Machine-learning estimates, not calculations

wurtzite BeO in P63mc, W on Be's site next to a vacancy of O by ML-hybrid DFT (HSE06) (remark: shallow levels aren't counted) -> donor level (1+/0) above E<sub>v</sub> 5.47 eV
θ-Al<sub>2</sub>O<sub>3</sub>, manganese diffusing interstitially, charge state +3 by surrogate hybrid DFT (HSE06) -> migration barrier 0.99 eV
ZnO, germanium–rhenium complex (Ge<sub>Zn</sub>–Re<sub>Zn</sub>) by surrogate hybrid DFT (HSE06) (remark: shallow levels aren't counted) -> triple donor level (3+/2+) above E<sub>v</sub> 1.65 eV
Ge, zinc–nickel complex (Zn<sub>Ge</sub>–Ni<sub>i</sub>) by ML-predicted hybrid DFT (HSE06) -> pair binding energy (> 0 is attractive) for Zn<sub>Ge</sub>′′ + Ni<sub>i</sub><sup>×</sup> + h⁺ -> (Zn<sub>Ge</sub>-Ni<sub>i</sub>)′ 0.69 eV
4H-SiC, tin–hydrogen complex (Sn<sub>Si</sub>–H<sub>i</sub>) by estimated hybrid DFT (HSE06) -> pair binding energy (> 0 is attractive) for Sn<sub>Si</sub><sup>×</sup> + H<sub>i</sub><sup>•</sup> -> (Sn<sub>Si</sub>-H<sub>i</sub>)<sup>•</sup> 0.21 eV
InGaZnO<sub>4</sub> in #10, titanium–tungsten complex (Ti<sub>In</sub>–W<sub>In</sub>), an ordered alloy by ML-hybrid DFT (HSE06) -> pair binding energy (> 0 is attractive) for Ti<sub>In</sub><sup>•</sup> + W<sub>In</sub><sup>•••</sup> -> (Ti<sub>In</sub>-W<sub>In</sub>)<sup>••••</sup> -0.61 eV
wurtzite GaN in P63mc, Sr on Ga's site next to interstitial Ga by estimated hybrid DFT (HSE06) -> pair binding energy (> 0 is attractive) for Sr<sub>Ga</sub>′ + Ga<sub>i</sub><sup>•••</sup> -> (Sr<sub>Ga</sub>-Ga<sub>i</sub>)<sup>••</sup> 2.83 eV
monoclinic HfO<sub>2</sub> in #14, vacancy–oxygen complex (V<sub>Hf</sub>–O<sub>i</sub>) by surrogate hybrid DFT (HSE06) -> pair binding energy (> 0 is attractive) for neutral pair from neutral constituents 1.94 eV
β-Ga<sub>2</sub>O<sub>3</sub> in #12, vacancy–potassium complex (V<sub>Ga</sub>–K<sub>i</sub>) by surrogate hybrid DFT (HSE06) -> pair binding energy (> 0 is attractive) for neutral pair from neutral constituents 4.65 eV
C in Fd-3m, O on C's site next to interstitial Cu by ML-estimated hybrid DFT (HSE06) (remark: shallow levels aren't counted) -> acceptor level (0/1-) above E<sub>v</sub> 3.2 eV
InP, hydrogen diffusing interstitially, charge state -1 by estimated DFT (r2SCAN) -> migration barrier 1.17 eV
ZnSe, vacancy-assisted diffusion of substitutional molybdenum on zinc sites, charge state -3 by surrogate hybrid DFT (HSE06) -> migration barrier 1.63 eV
cuprite Cu<sub>2</sub>O, sulfur diffusing interstitially, charge state +2 by ML-predicted DFT (r2SCAN) -> migration barrier 0.83 eV
baddeleyite (ZrO<sub>2</sub>), silver–beryllium complex (Ag<sub>Zr</sub>–Be<sub>Zr</sub>) by ML-estimated hybrid DFT (HSE06) (remark: shallow levels aren't counted) -> double acceptor level (1-/2-) above E<sub>v</sub> 1.67 eV
2H-WSe<sub>2</sub>, silver–boron complex (Ag<sub>W</sub>–B<sub>W</sub>) by estimated hybrid DFT (HSE06) (remark: shallow levels aren't counted) -> double acceptor level (1-/2-) below E<sub>c</sub> 0.67 eV
rhombohedral LaAlO<sub>3</sub>, beryllium–vacancy complex (Be<sub>Al</sub>–V<sub>La</sub>) by surrogate hybrid DFT (HSE06) (remark: shallow levels aren't counted) -> donor level (1+/0) below E<sub>c</sub> 4.84 eV
GaP, tungsten diffusing interstitially, charge state +4 by surrogate hybrid DFT (HSE06) -> migration barrier 1.99 eV
wurtzite AlN in P63mc, Ca on Al's site next to Sn on Al's site by estimated hybrid DFT (HSE06) -> pair binding energy (> 0 is attractive) for Ca<sub>Al</sub><sup>•</sup> + Sn<sub>Al</sub><sup>•</sup> -> (Ca<sub>Al</sub>-Sn<sub>Al</sub>)<sup>••</sup> -0.2 eV
anatase TiO<sub>2</sub> in #141, tin–lithium complex (Sn<sub>Ti</sub>–Li<sub>i</sub>) by ML-hybrid DFT (HSE06) -> pair binding energy (> 0 is attractive) for Sn<sub>Ti</sub><sup>×</sup> + Li<sub>i</sub><sup>•</sup> -> (Sn<sub>Ti</sub>-Li<sub>i</sub>)<sup>•</sup> 0 eV
zincblende Si<sub>0.5</sub>Ge<sub>0.5</sub>, phosphorus-on-silicon substitution next to a vanadium-on-germanium substitution, an ordered alloy by ML-predicted hybrid DFT (HSE06) -> pair binding energy (> 0 is attractive) for P<sub>Si</sub><sup>•</sup> + vanadium<sub>Ge</sub>′ -> (P<sub>Si</sub>-vanadium<sub>Ge</sub>)<sup>×</sup> 0.8 eV
ZrSiO<sub>4</sub> in #141, magnesium–antimony complex (Mg<sub>Zr</sub>–Sb<sub>Zr</sub>) by ML-predicted hybrid DFT (HSE06) -> pair binding energy (> 0 is attractive) for Mg<sub>Zr</sub><sup>×</sup> + Sb<sub>Zr</sub><sup>•</sup> -> (Mg<sub>Zr</sub>-Sb<sub>Zr</sub>)<sup>•</sup> 0.14 eV
bixbyite In<sub>2</sub>O<sub>3</sub>, nitrogen–beryllium complex (N<sub>O</sub>–Be<sub>i</sub>) by estimated hybrid DFT (HSE06) -> pair binding energy (> 0 is attractive) for N<sub>O</sub><sup>••</sup> + Be<sub>i</sub><sup>••</sup> -> (N<sub>O</sub>-Be<sub>i</sub>)<sup>••••</sup> -1.1 eV
zinc-blende GaAs in F-43m, I on As's site next to Si on Ga's site by surrogate hybrid DFT (HSE06) -> pair binding energy (> 0 is attractive) for I<sub>As</sub><sup>×</sup> + Si<sub>Ga</sub><sup>•</sup> -> (I<sub>As</sub>-Si<sub>Ga</sub>)<sup>•</sup> 0.21 eV
zinc-blende CdTe in F-43m, Nb on Cd's site next to interstitial C by estimated hybrid DFT (HSE06) (remark: shallow levels aren't counted) -> donor level (1+/0) below E<sub>c</sub> 0.17 eV
CuAu-type In<sub>0.5</sub>Ga<sub>0.5</sub>As, indium–manganese complex (In<sub>As</sub>–Mn<sub>In</sub>), an ordered alloy by ML-estimated hybrid DFT (HSE06) (remark: shallow levels aren't counted) -> donor level (1+/0) above E<sub>v</sub> 0.13 eV
tungstenite (WS<sub>2</sub>) in #194, hafnium–nitrogen complex (Hf<sub>W</sub>–N<sub>i</sub>) by surrogate hybrid DFT (HSE06) -> pair binding energy (> 0 is attractive) for Fermi energy at the conduction band edge -0.16 eV
h-BN in #194, hafnium–indium complex (Hf<sub>B</sub>–In<sub>B</sub>) by surrogate hybrid DFT (HSE06) -> pair binding energy (> 0 is attractive) for Hf<sub>B</sub><sup>×</sup> + In<sub>B</sub><sup>×</sup> -> (Hf<sub>B</sub>-In<sub>B</sub>)<sup>×</sup> 0.76 eV
cubic Y<sub>2</sub>O<sub>3</sub>, copper–oxygen complex (Cu<sub>i</sub>–O<sub>i</sub>) by surrogate hybrid DFT (HSE06) (remark: shallow levels aren't counted) -> transition level (1-/3-) above E<sub>v</sub> 5.33 eV
MgO, indium–sodium complex (In<sub>Mg</sub>–Na<sub>Mg</sub>) by estimated hybrid DFT (HSE06) (remark: shallow levels aren't counted) -> acceptor level (0/1-) below E<sub>c</sub> 0.04 eV
alpha-quartz SiO<sub>2</sub> in #154, copper–lithium complex (Cu<sub>Si</sub>–Li<sub>Si</sub>) by ML-hybrid DFT (HSE06) (remark: shallow levels aren't counted) -> transition level (4-/5-) above E<sub>v</sub> 5.24 eV
zinc-blende AlAs in F-43m, Te on As's site next to interstitial F by ML-predicted hybrid DFT (HSE06) -> pair binding energy (> 0 is attractive) for Fermi energy at mid-gap 0.56 eV
hexagonal La2O3 in P-3m1, F on O's site next to interstitial Cu by ML-hybrid DFT (HSE06) (remark: shallow levels aren't counted) -> triple donor level (3+/2+) above E<sub>v</sub> 1.76 eV